Estimates, from a fitted model

Columns: ML-estimated energy gap [eV]; ML-estimated formation energy [eV/atom]; ML-estimated highest phonon frequency ω_max [THz]; ML-estimated thermal conductivity [W/(m K)]; ML-estimated volume per atom [Å³]
Pb2SbS2Br3, 2.1 -0.66 8.3 0.55 28
K3Ga3Si7S20, 3.7 -1.04 18 1.34 23
K2Sr0.9Ba0.1Ta2O7, 3.8 -3.01 25 1.97 14.5
KSb(SeO4)2, 4.0 -1.26 27 2.16 15.5
KBi3PbS6, 1.0 -0.52 8.1 0.65 27
Tl2NbAgSe4, 1.7 -0.53 8.5 0.393 28
Zn0.98Hg0.02S, 3.4 -1.03 9.7 9.4 19.9
Al0.57In0.43P, 2.3 -0.56 13 17.7 22
Rb2Si2Hg3S8, 2.9 -0.81 17 0.52 26
Al0.5In0.5AgSe2, 1.9 -0.59 11 0.60 26
Pb4SBr6, 2.8 -0.88 6.0 0.378 30
K2Dy3HfGaS9, 2.5 -1.92 12 1.06 25
PrYO3, 5.3 -3.84 18 2.38 14.8
CaFeTeO, 1.6 -1.67 17 3.04 21
RbVPbO4, 3.1 -2.11 27 1.18 18.2
Ba3PbBrF7, 5.2 -3.51 12 0.92 19.5
Cs2ZrAg2S4, 2.8 -1.23 11 0.59 28
Sn0.99In0.02Al0.004Ga0.016Te, 0.27 -0.30 2.2 1.96 32
CaCr2S4, 1.4 -1.31 11 2.93 18.9
LiMg0.85Zn0.15N, 3.1 -0.80 19 5.6 10.4
BaZrS1.45Se1.55, 1.4 -2.00 11 1.06 26
GaK3P2, 1.5 -0.57 11 1.65 30
In0.36Ga5.64As, 0.75 -0.10 7.3 12.1 21
Cs1.7K0.3Te3, 0.9 -0.84 5.5 0.501 44